TaNbRe7N14 (P1, #1), neutral vacancy on the N sublattice, N-rich regime
functional: ML-r²SCAN
formation enthalpy: 0.91 eV

SrSnO3 (R-3, #148), O self-interstitial, defect formation energy minimized over growth conditions
functional: ML-r2SCAN with HSE06 band edges
remark: further charges may be stable
E_form (E_F at midgap): 2.30 eV

RaCa(CO3)2 (P321, #150)
functional: ML-r²SCAN
CBM effective mass: 0.85 m0

monoclinic Ta2O5 (100) with a cubic CsCl (110) overlayer
functional: ML-r2SCAN+rVV10
remark: this method failed a lab check
ideal work of separation (W_sep): 0.46 J m⁻²

La2ZnNiS5 (Ima2, #46)
functional: ML-r2SCAN+rVV10
predicted bandgap energy: 0.61 eV

Bi (0001) in contact with TiSi-ended Mn5Si3-structured Ti5Si3 (0001)
functional: ML-r2SCAN+rVV10
remark: this method failed a lab check
separation work: 1.28 J m⁻²

BiAs3O6 (P21, #4)
functional: ML-r²SCAN
rigidity modulus: 13.5 GPa

a-HfO2 covered by crystalline Y3TaC4, with 2 O/nm² at the interface
functional: ML-r²SCAN
remark: a learned potential made the glass
work of separation W_sep without relaxation: 3.56 J m⁻²

Y18Sb2Pd11Se7S9 (R3m, #160)
functional: ML-r²SCAN
K_0: 86 GPa

MgVO3 (P-1, #2)
functional: ML-HSE06, on the structure from r2SCAN+U
ε_inf: 4.41

ZrCu5 on ZnO(000-1)
functional: ML-r2SCAN with HSE06 band edges
remark: this method failed a lab check
n-SBH: 0.32 eV

ScNbO4 (P2/c, #13), (010) surface plane
functional: ML-r²SCAN
ionization potential (IP): 7.38 eV

VPO6 (P-1)
functional: ML-r2SCAN+U+rVV10 and HSE06
ε_inf: 4.03

GaAs0.75Sb0.25/In0.1875Al0.8125P on GaAs(001)
functional: ML-HSE06 + SOC
remark: this method failed a lab check
conduction-band offset (In0.1875Al0.8125P minus GaAs0.75Sb0.25): -0.18 eV

SrYAgTe3 (P21/m, #11)
functional: ML-r2SCAN+rVV10
CBM effective mass: 0.42 m0

AgMg(110) on Pb-ended PbTiO3(100) (tetragonal perovskite structure)
functional: ML-r2SCAN+rVV10 with HSE06 band edges
n-SBH: 0.82 eV